# Predictions of a model fitted to DFT for known or invented materials

Compound  Symmetry  Functional  Hole mass [m_e]
Na6O(PO4)(OH)  #198  ML-DFT (r2SCAN)  39
C17H14O6S  P-1  ML-r2SCAN+rVV10  9
LuBiS3  #62  ML-DFT (r2SCAN)  1.2
BaCuH2Cl2  #2  ML-DFT (r2SCAN)  6
ZnSc2S4  #62  ML-DFT (r2SCAN)  0.8
PbAl2Te4  #125  ML-DFT (r2SCAN)  0.5
RbCrO3Cl  #62  ML-DFT (r2SCAN)  9
Pb4SeBr6  Imm2  ML-r2SCAN+rVV10  1.6
(H3O)Na(HSO4)2  #14  ML-DFT (r2SCAN)  24
Rb3Y3PuO8  #166  ML-DFT (r2SCAN)  8
BiGeO3  #4  ML-HSE06 + SOC  1.2
BiCdIO6  #149  ML-DFT (r2SCAN)  0.9
Sr2YHoO6  #225  ML-DFT (r2SCAN)  2.0
SrAl4O7  #176  ML-DFT (r2SCAN)  2.2
C6H17AsN2O5  P-1  ML-r2SCAN+rVV10  18
Si22H18N4O4  P-1  ML-r2SCAN+rVV10  1.9